| compound | space group | system | functional | remark | result |
|---|---|---|---|---|---|
| a-HfO2-Y2O3 (molar ratio 79.5:20.5) | - | - | ML-r2SCAN+rVV10 | a learned potential made the glass | density 8.1 g/cm3 |
| Ca-Pd-V compound CaPd2V3 | P6/mmm | - | ML-r2SCAN | - | bulk modulus K 106 GPa |
| yttrium bismuth cobalt selenide YBiCo2Se5 | C2 | - | ML-r2SCAN+rVV10 | - | mh 1.5 mₑ |
| a-SiO2-MgO-TiO2 (molar ratio 71:23:6) | - | - | an ML model of a learned potential | - | density 2.4 g/cm3 |
| KMg8Cd2Sb13P2 | P-1 | - | ML-r2SCAN+rVV10 | - | mh 0.8 mₑ |
| Al2RhSe5 | Pm | - | ML-r2SCAN+rVV10 | - | predicted band gap 0.0 eV |
| Sc3BO2(10-10) slab | P63/mmc | - | ML-r2SCAN+rVV10 | - | work function 3.0 eV |
| Sr0.5Pb0.5TiO3/K0.5Na0.5NbO3 heterojunction on SrHf0.25Ti0.75O3(001) | - | - | an ML model of a dielectric-dependent hybrid with spin–orbit coupling | this method failed a lab check | CBO (K0.5Na0.5NbO3 − Sr0.5Pb0.5TiO3) -0.5 eV |
| Fm-3m Ir(111) on R-3 ZnPtF6(12-32) | - | - | ML-r2SCAN+rVV10 with HSE06 band edges | this method failed a lab check | n-SBH 1.2 eV |
| Cd0.4375Mg0.5625S0.25Se0.75/In0.125Al0.75Ga0.125As0.625Sb0.375 heterojunction on Zn0.375Cd0.625Se(001) | - | - | ML-HSE06 with spin–orbit coupling | this method failed a lab check | CBO (In0.125Al0.75Ga0.125As0.625Sb0.375 − Cd0.4375Mg0.5625S0.25Se0.75) 0.6 eV |
| a-B43Ta42C15 (ρ = 2.098 g/cm³) | - | - | ML-r2SCAN+rVV10 | a learned potential made the glass | formation energy relative to the pure elements -0.3 eV per atom |
| a-HfO2-SiO2-Nb2O5 (molar ratio 75.5:22.4:2) | - | - | ML-r2SCAN with HSE06's shift | a learned potential made the glass; this method failed a lab check | predicted Tauc bandgap Eg 4.8 eV |
| BaYAgSe3 | Cmcm | Cr on Y's site | ML-HSE06 | further charges may be stable | (0/+) defect level above the top of the valence band 0.0 eV |
| a-Si0.51Al0.23B0.16Ca0.1O0.57N0.76 | - | - | ML-r2SCAN+rVV10 | a learned potential made the glass | E 149 GPa |
| amorphous Sb62Al30Sr8 oxide | - | - | an ML model of a learned potential | - | density 4.2 g/cm3 |
| Fe-Co-Rh compound Fe5CoRh2 | I4/mmm | neutral V_Fe, Fe-rich conditions | ML-r2SCAN | - | defect formation energy 1.8 eV |
| barium aluminum bismuth oxide Ba6Al6BiO17 | C2/c | T = 300 K | ML-r2SCAN | - | kL (no isotope scattering) 1.4 W/m-K |
| calcium hafnium nitride CaHfN2 | R-3m | - | ML-r2SCAN | - | effective mass of electrons 0.3 mₑ |
| a-Al2O3-SiO2-P2O5 (molar ratio 36.7:43.8:19.5) | - | - | ML-r2SCAN | a learned potential made the glass | static relative permittivity 5.0 |
| amorphous Co57B29Zr10Ti4 alloy | - | - | ML-r2SCAN | a learned potential made the glass | density 7.6 g/cm3 |
| Zr-Ti-Ag compound ZrTiAg | P4/nmm | - | ML-r2SCAN | - | plasma energy ħω_p 3.2 eV |
| Ca6SiSnS10 | P-43m | T = 300 K | ML-r2SCAN+rVV10 | - | kL (no isotope scattering) 1.4 W/m-K |
| a-Se53Sb44S3 | - | - | ML-r2SCAN with HSE06's shift | a learned potential made the glass; this method failed a lab check | predicted Tauc bandgap Eg 1.3 eV |
| Dy6Y3AlSn2C3(310) slab | Cm | - | ML-r2SCAN | - | surface energy σ 1.2 J m⁻² |
| Ca2ScAlS5 | Cmc21 | - | ML-r2SCAN | - | static relative permittivity 15 |
| magnesium cadmium thallium bromide MgCd7Tl16Br32 | C2/m | - | ML-HSEsol | - | predicted band gap 3.1 eV |
| a-Al0.47Sr0.38Si0.15O0.96N0.29 | - | - | ML-r2SCAN+rVV10 | a learned potential made the glass | formation energy relative to the pure elements -2.8 eV per atom |
| amorphous Dy0.6Tm0.4O1.8/AlGaAs2 | - | - | ML-r2SCAN with hybrid band edges | a learned potential made the glass; this method failed a lab check; 4f levels left out | electron barrier height 1.2 eV |
| V3Bi5Te2O13 | P4/nmm | vacancy-mediated O self-diffusion, ion charge: -2, path: the easiest | ML-r2SCAN+rVV10 on a learned potential's paths | - | diffusion barrier 0.6 eV |
| rubidium lithium bromide Rb2LiBr3 | Pnma | (100)-oriented surface, from the bulk band edges | ML-r2SCAN+rVV10 | - | valence band maximum below the vacuum level 6.1 eV |
| LaGa2Cu2P | Cmmm | - | ML-r2SCAN | - | plasma energy ħω_p 4.4 eV |
| iron chromium manganese oxide Fe2CrMn3O12 | P-1 | - | ML-r2SCAN+U | - | G-modulus 83 GPa |